Surrogate-model predictions

Pm-3m YZn(100) on P4/nmm CaHBr(001)
functional: surrogate r²SCAN+rVV10
remark: this method failed a lab check: work of separation
work of separation: 0.34 J/m^2

P-3m1 Ni2In3(01-11) deposited on Pm-3m RbCaF3(110)
functional: surrogate r²SCAN+rVV10
remark: this method failed a lab check: work of separation
work of separation: 0.57 J/m^2

Cmcm Y3Ge4(001) deposited on P-6m2 NbN(10-11)
functional: surrogate r²SCAN+rVV10
work of separation: 3.1 J/m^2

Pm-3m TbHg(111) deposited on C2/m Y2Si2O7(010)
functional: surrogate r²SCAN+rVV10
remark: this method failed a lab check: work of separation
work of separation: 1.79 J/m^2